Compound	Symmetry	Functional	(ρλ)_max (worst transport axis) [×10⁻¹⁶ Ω m²]
TiWN	P4/nmm	ML-r2SCAN	14.1
Mg3Pd2SiIn3	P-62m	ML-r2SCAN	18.2